Estimated by a model fitted to DFT

{"formula": "ZrW2(100)/NdOCl(001)", "xc": "ML-predicted r2SCAN+rVV10", "remark": "this method failed a lab check: work of separation", "interfacial work of separation [J m⁻²]": 0.81}
{"formula": "TiAl(101)/RuB2(001)", "xc": "ML-predicted r2SCAN+rVV10", "interfacial work of separation [J m⁻²]": 4.65}
{"formula": "Co2Si(100)/NbPd3(001)", "xc": "ML-predicted r2SCAN+rVV10", "interfacial work of separation [J m⁻²]": 5.11}
{"formula": "MoC(10-10)/Ca3WO6(001)", "xc": "ML-predicted r2SCAN+rVV10", "remark": "this method failed a lab check: work of separation", "interfacial work of separation [J m⁻²]": 1.73}
{"formula": "ZrRu(111)/V(110)", "xc": "ML-predicted r2SCAN+rVV10", "interfacial work of separation [J m⁻²]": 4.82}
{"formula": "CuSe2(010)/Ru(10-10)", "xc": "ML-predicted r2SCAN+rVV10", "interfacial work of separation [J m⁻²]": 2.99}
{"formula": "V3B2(110)/Cs2P3(100)", "xc": "ML-predicted r2SCAN+rVV10", "remark": "this method failed a lab check: work of separation", "interfacial work of separation [J m⁻²]": 2.16}
{"formula": "Au(111)/Ti2AlC(0001)", "xc": "ML-predicted r2SCAN+rVV10", "interfacial work of separation [J m⁻²]": 4.27}
{"formula": "Pm-3m Ni3Si(111) on F-43m AlSb(111)A", "xc": "ML-predicted r2SCAN+rVV10", "remark": "this method failed a lab check: work of separation", "interfacial work of separation [J m⁻²]": 2.07}
{"formula": "Hf3Te2(001)/ZrTe(11-20)", "xc": "ML-predicted r2SCAN+rVV10", "interfacial work of separation [J m⁻²]": 0.49}
{"formula": "Cu(001) on LaScO3(100) (orthorhombic perovskite structure)", "xc": "ML-predicted r2SCAN+rVV10", "remark": "this method failed a lab check: a work of adhesion's change between two substrates", "interfacial work of separation [J m⁻²]": 1.23}
{"formula": "BaMgF4(010)/tetragonal GeO2(110)", "xc": "ML-predicted r2SCAN+rVV10", "interfacial work of separation [J m⁻²]": 0.49}
{"formula": "TaTe4(100)/RhSi(100)", "xc": "ML-predicted r2SCAN+rVV10", "interfacial work of separation [J m⁻²]": 0.98}
{"formula": "Ga(010) on Si3N4(10−10) (β-silicon nitride structure)", "xc": "ML-predicted r2SCAN+rVV10", "remark": "this method failed its lab check", "interfacial work of separation [J m⁻²]": 1.78}
{"formula": "Be(10-11)/Ti3InN(100)", "xc": "ML-predicted r2SCAN+rVV10", "interfacial work of separation [J m⁻²]": 3.11}
{"formula": "Fm-3m Ag(100) on I-42d MgGeAs2(110)", "xc": "ML-predicted r2SCAN+rVV10", "remark": "this method failed a lab check: work of separation", "interfacial work of separation [J m⁻²]": 1.23}
{"formula": "MgPd(110)/WS2(0001)", "xc": "ML-predicted r2SCAN+rVV10", "remark": "this method failed a lab check: work of separation", "interfacial work of separation [J m⁻²]": 0.77}
{"formula": "Pm-3m SrMg(111) on R-3m B6As(0001)", "xc": "ML-predicted r2SCAN+rVV10", "remark": "this method failed a lab check: work of separation", "interfacial work of separation [J m⁻²]": 2.57}
{"formula": "PaAs(100)/cubic TaN(100)", "xc": "ML-predicted r2SCAN+rVV10", "interfacial work of separation [J m⁻²]": 1.82}
{"formula": "Zn(0001)/MgGa2O4(001) (spinel type) stack", "xc": "ML-predicted r2SCAN+rVV10", "remark": "this method failed a lab check: a work of adhesion's change between two substrates", "interfacial work of separation [J m⁻²]": 0.57}
{"formula": "Mo(110) on ZnGa2O4(001) (spinel structure)", "xc": "ML-predicted r2SCAN+rVV10", "remark": "this method failed a lab check: a work of adhesion's change between two substrates", "interfacial work of separation [J m⁻²]": 1.8}
{"formula": "Ni3S2(21-31)/CaAg(111)", "xc": "ML-predicted r2SCAN+rVV10", "interfacial work of separation [J m⁻²]": 1.81}
{"formula": "I4/mmm La2BiO2(101) on Pbca ZnSb(001)", "xc": "ML-predicted r2SCAN+rVV10", "remark": "this method failed a lab check: work of separation", "interfacial work of separation [J m⁻²]": 0.68}
{"formula": "CeO2(110)/K2Pt(110)", "xc": "ML-predicted r2SCAN+rVV10", "interfacial work of separation [J m⁻²]": 1.22}